This document contains no calculations or measurements, only machine-learned estimates of what each named method would give. Some random noise has been added.

The estimated HSE functional places the binding energy Eb (isolated defects minus complex) for neutral pair from neutral constituents for the hafnium-magnesium pair (Hf_Y–Mg_Y) in C-type Y₂O₃ at about 4.51 eV.
For the Sn$_{\mathrm{Si}}$–Hf$_{\mathrm{i}}$ center in Si, the estimated HSE association energy (neutral pair from neutral constituents, positive means attraction) is 0.50 eV.
Based on estimated r²SCAN, the relaxed work of adhesion for TiO2-terminated SrTiO3(001) coated with Ni(001), with carbon at 7.9 atoms per nm² at the boundary (remark: not checked against measurements) is estimated at 0.9 J m-2.
In the estimated r²SCAN description of the Au_i defect at the interface of Si(100) with an overlayer of amorphous Sc0.6La0.4O1.5 (remark: an idealized interface; a learned potential made the glass), the best-site segregation energy (interface minus semiconductor interior) is -1.4 eV.
In the case of the N2TeV complex in diamond cubic Si (Fd-3m) (remark: all defects neutral), the total cluster binding energy from estimated HSE is about 8.2 eV.
